Surrogate-model predictions

At the ML-HSE06 level, a single Cl interstitial with the Cu_i defect as its nearest neighbour in wurtzite GaN shows a charge-conserving binding energy for Cl_i(-1) + Cu_i(+1) → Cl_i–Cu_i(0) of 1.06 eV.

According to ML-predicted HSE06, La on Hf's site next to interstitial O in monoclinic HfO2 has a binding energy associated with La_Hf(-1) + O_i(+1) → La_Hf–O_i(0) of 0.92 eV.

According to surrogate HSE06, Pt occupying one Si site next to Al on the Si sublattice in 3C-SiC [F-43m] has a neutral complex dissociation energy of 0.64 eV.

At the ML-predicted HSE06 level, the P_Ga-Sn_Ga complex in β-Ga2O3 shows a binding energy, neutral complex from neutral partners of 0.24 eV.

At the ML-predicted HSE06 level, the nearest-neighbour pair of interstitial H and Cu at an interstitial site in α-Al2O3 shows a binding energy associated with Cu_i(+2) + H_i(+1) → Cu_i–H_i(+3) of -0.56 eV.